formula; theory; remark; Young's modulus E [GPa]
HfYON glass (25.8 at.% Hf, 13.9 at.% Y, 35.5 at.% O and 24.7 at.% N); ML-r2SCAN+rVV10; a learned potential made the glass; 138
Se-Te-Ge glass (36 at.% Te and 4 at.% Ge, balance Se); ML-r2SCAN+rVV10; a learned potential made the glass; 15
Te-Se-Mg glass (32 at.% Se and 23 at.% Mg, balance Te); ML-r2SCAN+rVV10; a learned potential made the glass; 27
amorphous Sb44S40Se16; ML-r2SCAN+rVV10; a learned potential made the glass; 20
Si₀.₆₈₆N₀.₃₁₄:H glass (30 at.% H, mass density 1.985 g cm⁻³); ML-r2SCAN+rVV10; a learned potential made the glass; 74
Te-Se-Ba-Ga glass (19 at.% Se, 11 at.% Ba and 6 at.% Ga, balance Te); ML-r2SCAN+rVV10; a learned potential made the glass; 21
glassy Fe-P (8 at.% P, balance Fe); ML-r2SCAN; "a learned potential made the glass; the modulus is about 15% above a fully relaxed glass's"; 146
HfSiON glass (28.7 at.% Hf, 6.7 at.% Si, 51.6 at.% O and 12.9 at.% N); ML-r2SCAN+rVV10; a learned potential made the glass; 145
Se-As-S-Te glass (32 at.% As, 13 at.% S and 4 at.% Te, balance Se); ML-r2SCAN+rVV10; a learned potential made the glass; 14
SiBZnON glass (24.4 at.% Si, 12.4 at.% B, 3.2 at.% Zn, 38.4 at.% O and 21.6 at.% N); ML-r2SCAN+rVV10; a learned potential made the glass; 97
amorphous SiO₂–MgO–Ta₂O₅ (90.7 mol% SiO₂, 6.2 mol% MgO, 3.1 mol% Ta₂O₅); ML-r2SCAN+rVV10; a learned potential made the glass; 68
zinc indium phosphorus oxide glass (In/(Zn+In+P) = 0.18, P/(Zn+In+P) = 0.15); ML-r2SCAN+rVV10; a learned potential made the glass; 87